compound	theory	remark	density [g/cm^3]
SnGeSe glass (atomic ratio Sn:Ge:Se = 12:51:37)	ML-r²SCAN+rVV10	a learned potential made the glass	5.18
Si12.5Ti9.3Ba7.1Zr6.8O64.3 glass	ML-r²SCAN+rVV10	a learned potential made the glass	3.99
Zr12.3Al10.9Hf9.8Si2.1O64.9 glass	ML-r²SCAN+rVV10	a learned potential made the glass	5.94
Al14.6Hf11.5B8.5Mg3.8O61.5 glass	ML-r²SCAN+rVV10	a learned potential made the glass	5.32
Hf16.8Al15.4La4.4O63.4 glass	ML-r²SCAN+rVV10	a learned potential made the glass	6.83
amorphous Y25Ga8Te30S37	ML-r²SCAN+rVV10	a learned potential made the glass	4.85
NbSbS glass (atomic ratio Nb:Sb:S = 18:8:74)	ML-r²SCAN+rVV10	a learned potential made the glass	3.16
non-crystalline FeWB (atomic ratio Fe:W:B = 60:22:18)	ML-r²SCAN	a learned potential made the glass	10.89